Surrogate-model predictions

Task: estimate the ML-estimated HSE06 result for a complex of one Nb atom in place of a host Ga atom and C substituting for Ga at nearest-neighbour separation in zinc-blende GaAs.
Answer: binding energy for E_F pinned at the valence band's top -0.35 eV

Q: What does ML-predicted HSE06 give for the nearest-neighbour pair of one Sn atom in place of a host Zr atom and Nb at a site normally held by Zr in monoclinic ZrO2 (P21/c) (remark: shallow levels aren't counted)?
A: The location of ε(-2/-3) above the valence band edge is 4.79 eV.

Q: What does surrogate HSE06 give for La on Mg's site next to Y on Mg's site in MgO (Fm-3m) (remark: shallow levels aren't counted)?
A: The +2/+1 ionization level above the VBM is 5.86 eV.

Task: estimate the ML-estimated HSE06 result for Ge on Al's site next to Li on Al's site in corundum (Al2O3).
Answer: association energy for Ge_Al(+1) + Li_Al(-2) → Ge_Al–Li_Al(-1) 1.18 eV

Q: What does estimated HSE06 give for a Pt_C substitution beside a C atom occupying a Si site in zinc-blende SiC?
A: The association energy for C_Si(0) + Pt_C(+2) → C_Si–Pt_C(+2) is 2.33 eV.

Task: estimate the ML-HSE06 result for a single Cu atom replacing Ge as a nearest neighbour of Zn at a site normally held by Ge in alpha-Ge (remark: shallow levels aren't counted).
Answer: location of ε(-1/-2) above the valence band edge 0.18 eV

Task: estimate the ML-HSE06 result for sulfur in place of one silicon atom next to a manganese interstitial in silicon.
Answer: binding energy evaluated at the conduction band's bottom 1.5 eV

Q: What does ML-predicted HSE06 give for Sr at an In site paired with Zr in place of one In atom in bixbyite In2O3 (Ia-3)?
A: The binding energy (positive if they attract) (Sr_In(-1) + Zr_In(+1) → Sr_In–Zr_In(0)) is 0.54 eV.

Task: estimate the ML-HSE06 result for substitutional P on the O sublattice paired with an Y_Hf substitution in monoclinic HfO2 (P21/c).
Answer: energy gain upon P_O(+5) + Y_Hf(-1) → P_O–Y_Hf(+4) 1.45 eV

Q: What does ML-predicted HSE06 give for phosphorus in place of one oxygen atom beside a nitrogen atom occupying an oxygen site in α-quartz SiO2?
A: The fixed-charge binding energy (q = -2) is -0.53 eV.

Q: What does ML-predicted HSE06 give for Cu substituting for Hf with one Na atom in an interstitial position as its nearest neighbour in Hf0.5Zr0.5O2 in hafnia's polar orthorhombic form, with Hf and Zr in alternate (001) planes (remark: shallow levels aren't counted)?
A: The transition level above valence band (+2/+1) is 0.4 eV.

Task: estimate the surrogate HSE06 result for a complex of a Mo atom occupying a Ga site and Zn replacing a Ga atom in 3C-GaP.
Answer: E_B (neutral) 1.57 eV

Task: estimate the ML-estimated r2SCAN result for S_int in the +2 charge state in bixbyite Y2O3.
Answer: migration barrier 1.61 eV

Task: estimate the surrogate HSE06 result for a single K atom replacing Sr in the first coordination shell of Hf on the Sr sublattice in tetragonal SrTiO3 (I4/mcm) (remark: shallow levels aren't counted).
Answer: transition level above valence band (+1/0) 3.28 eV

Q: What does ML-estimated HSE06 give for interstitial C atoms [+2] in ZnSe (F-43m) (zinc-blende)?
A: The migration barrier is 1.03 eV.

Task: estimate the surrogate HSE06 result for B on Al's site next to interstitial Cl in wurtzite AlN (P63mc) (remark: shallow levels aren't counted).
Answer: +1/0 level, VBM-referenced 3.11 eV